# Neural-network predictions

amorphous Mg41Sb22Se37; ML-r2SCAN+rVV10 (remark: a learned potential made the glass); average bond length d_avg 2.594 angstrom